Surrogate-model predictions for possibly hypothetical materials (not first-principles results)

[ML-r2SCAN+rVV10] SrGe3Te4 [Cmmm]: effective mass of electrons along the crystallographic c axis = 0.18 mₑ